Estimates for ideal, clean interfaces

[estimated r²SCAN+rVV10] YPd3(110) (Pm-3m) grown on MnPS3(001) (C2/m) (remark: this method failed a lab check: work of separation): work per unit area to separate the interface into two free surfaces = 1.33 J m⁻²